Crystal & Space group & Case & Functional & Remark & Result \\
\hline
ZnTiO$_{3}$ & R$\bar{3}$, rhombohedral & Ti$_{Zn}$, defect formation energy minimized over growth conditions & ML-r2SCAN with HSE06 band edges & further charges may be stable & formation energy (E$_{F}$ = E$_{g}$/2) -1.70 eV \\
Bi$_{2}$O$_{3}$ & Pccn, orthorhombic & N$_{O}$, defect formation energy minimized over growth conditions & ML-r2SCAN with HSE06 band edges & further charges may be stable & formation energy (E$_{F}$ = E$_{g}$/2) 2.79 eV \\
LiGeS & R$\bar{3}$m, rhombohedral & Ni$_{Ge}$, defect formation energy minimized over growth conditions & ML-r2SCAN+rVV10 with HSE06 band edges & further charges may be stable & formation energy (E$_{F}$ = E$_{g}$/2) 1.42 eV \\
MoTe$_{2}$ & P$\bar{6}$m2, hexagonal & Co$_{i}$, defect formation energy minimized over growth conditions & ML-r2SCAN+rVV10 with HSE06 band edges & further charges may be stable & formation energy (E$_{F}$ = E$_{g}$/2) 1.59 eV \\
ZnGa$_{3}$ON$_{3}$ & P1, triclinic & Mg$_{Ga}$ & an ML model of the study of a defect (r2SCAN, against HSE06's band edges) & further charges may be stable & defect formation enthalpy at mid-gap E$_{F}$ under the growth conditions most favourable to the defect 1.51 eV \\
K2LiAgSe2 & Ibam & Ag on K's site, in the growth that favours it most & ML-r2SCAN+rVV10 with HSE06 band edges & further charges may be stable & formation energy (E$_{F}$ = E$_{g}$/2) 0.64 eV \\
ZrTe$_{2}$O$_{8}$ & P2$_{1}$3, cubic & Mn$_{Zr}$ & an ML model of the study of a defect (r2SCAN, against HSE06's band edges) & further charges may be stable & defect formation enthalpy at mid-gap E$_{F}$ under the growth conditions most favourable to the defect 1.51 eV \\
defect chalcopyrite ZnAl$_{2}$Te$_{4}$ & - & Mg$_{Zn}$, defect formation energy minimized over growth conditions & ML-r2SCAN+rVV10 with HSE06 band edges & further charges may be stable & formation energy (E$_{F}$ = E$_{g}$/2) 0.06 eV \\
BaMoO$_{4}$ & I4$_{1}$/a, tetragonal & Fe$_{O}$, defect formation energy minimized over growth conditions & ML-r2SCAN with HSE06 band edges & further charges may be stable & formation energy (E$_{F}$ = E$_{g}$/2) 2.05 eV \\
NbSeCl$_{3}$ & P2/c, monoclinic & O$_{Cl}$, defect formation energy minimized over growth conditions & ML-r2SCAN+rVV10 with HSE06 band edges & further charges may be stable & formation energy (E$_{F}$ = E$_{g}$/2) 1.24 eV \\
InGa$_{2}$Sb$_{3}$ & Cc, monoclinic & Sb$_{i}$, defect formation energy minimized over growth conditions & ML-r2SCAN+rVV10 with HSE06 band edges & further charges may be stable & formation energy (E$_{F}$ = E$_{g}$/2) 3.10 eV \\
MgO & Fm-3m & interstitial B & an ML model of the study of a defect (r2SCAN, against HSE06's band edges) & further charges may be stable & defect formation enthalpy at mid-gap E$_{F}$ under the growth conditions most favourable to the defect 5.20 eV \\
Ga$_{4}$SnSb$_{2}$Te & I$\bar{4}$2m, tetragonal & Br$_{i}$ & an ML model of the study of a defect (r2SCAN+rVV10, against HSE06's band edges) & further charges may be stable & defect formation enthalpy at mid-gap E$_{F}$ under the growth conditions most favourable to the defect 2.57 eV \\
Ca2SrO3 & C2221 & interstitial O, in the growth that favours it most & ML-r2SCAN with HSE06 band edges & further charges may be stable & formation energy (E$_{F}$ = E$_{g}$/2) 1.69 eV \\
CaMgGe$_{2}$O$_{6}$ & C2/c, monoclinic & Li$_{Ca}$, defect formation energy minimized over growth conditions & ML-r2SCAN with HSE06 band edges & further charges may be stable & formation energy (E$_{F}$ = E$_{g}$/2) 0.70 eV \\
WS$_{2}$ & P6$_{3}$/mmc, hexagonal & Nb$_{W}$, defect formation energy minimized over growth conditions & ML-r2SCAN+rVV10 with HSE06 band edges & further charges may be stable & formation energy (E$_{F}$ = E$_{g}$/2) -0.54 eV \\
In$_{3}$AlSb$_{4}$ & I$\bar{4}$2m, tetragonal & Ni$_{In}$, defect formation energy minimized over growth conditions & ML-r2SCAN+rVV10 with HSE06 band edges & further charges may be stable & formation energy (E$_{F}$ = E$_{g}$/2) 1.82 eV \\
MgZnTe$_{2}$ & I$\bar{4}$2d, tetragonal & N$_{Te}$, defect formation energy minimized over growth conditions & ML-r2SCAN+rVV10 with HSE06 band edges & further charges may be stable & formation energy (E$_{F}$ = E$_{g}$/2) 1.45 eV \\
BaCa(CO3)2 & P21/m & interstitial Ni, in the growth that favours it most & ML-r2SCAN with HSE06 band edges & further charges may be stable & formation energy (E$_{F}$ = E$_{g}$/2) 3.35 eV \\
Pb2Ti3O8 & C2/m & N on Pb's site & an ML model of the study of a defect (r2SCAN+rVV10, against HSE06's band edges) & further charges may be stable & defect formation enthalpy at mid-gap E$_{F}$ under the growth conditions most favourable to the defect 2.74 eV \\
BaAgTaS4 & P21/m & Ta vacancy, in the growth that favours it most & ML-r2SCAN+rVV10 with HSE06 band edges & further charges may be stable & formation energy (E$_{F}$ = E$_{g}$/2) 1.93 eV \\
CeSbTe3 & R3m & interstitial Ce, in the growth that favours it most & ML-r2SCAN+rVV10 with HSE06 band edges & further charges may be stable & formation energy (E$_{F}$ = E$_{g}$/2) 2.46 eV \\
Mo$_{3}$S$_{2}$Se$_{4}$ & P$\bar{6}$m2, hexagonal & vanadium-on-molybdenum substitution, defect formation energy minimized over growth conditions & ML-r2SCAN+rVV10 with HSE06 band edges & further charges may be stable & formation energy (E$_{F}$ = E$_{g}$/2) -0.10 eV \\
CaBi$_{2}$ZrS$_{6}$ & C2/c, monoclinic & As$_{S}$ & an ML model of the study of a defect (r2SCAN+rVV10, against HSE06's band edges, with one trapped carrier's self-interaction removed) & further charges may be stable & defect formation enthalpy at mid-gap E$_{F}$ under the growth conditions most favourable to the defect 1.20 eV \\
MgZnSeS & R3m & As on Se's site, in the growth that favours it most & ML-r2SCAN with HSE06 band edges & further charges may be stable & formation energy (E$_{F}$ = E$_{g}$/2) 0.84 eV \\
Y3Ga5O12 & Ia-3d & Mo on Ga's site, in the growth that favours it most & ML-r2SCAN with HSE06 band edges & further charges may be stable & formation energy (E$_{F}$ = E$_{g}$/2) -0.80 eV \\
AgCuSb2Se4 & P-1 & Cu on Sb's site, in the growth that favours it most & ML-r2SCAN with HSE06 band edges & further charges may be stable & formation energy (E$_{F}$ = E$_{g}$/2) 0.52 eV \\
Ag$_{2}$Ga$_{2}$Te$_{3}$Se & C2, monoclinic & Ti$_{Ag}$, defect formation energy minimized over growth conditions & ML-r2SCAN+rVV10 with HSE06 band edges & further charges may be stable & formation energy (E$_{F}$ = E$_{g}$/2) 1.92 eV \\
Sm$_{3}$Cu$_{3}$Sb$_{4}$ & I$\bar{4}$3d, cubic & H$_{i}$ & an ML model of the study of a defect (r2SCAN, against HSE06's band edges) & further charges may be stable & defect formation enthalpy at mid-gap E$_{F}$ under the growth conditions most favourable to the defect 1.47 eV \\
BaGe$_{4}$O$_{9}$ & P321, trigonal & F$_{i}$, defect formation energy minimized over growth conditions & ML-r2SCAN with HSE06 band edges & further charges may be stable & formation energy (E$_{F}$ = E$_{g}$/2) 2.08 eV \\
Ga15SbTe8Se32 & I-4 & Se vacancy, in the growth that favours it most & ML-r2SCAN with HSE06 band edges & further charges may be stable & formation energy (E$_{F}$ = E$_{g}$/2) 1.34 eV \\
Na$_{3}$TlAg$_{2}$O$_{6}$ & C2/m, monoclinic & S$_{i}$ & an ML model of the study of a defect (r2SCAN+rVV10, against HSE06's band edges) & further charges may be stable & defect formation enthalpy at mid-gap E$_{F}$ under the growth conditions most favourable to the defect 4.57 eV \\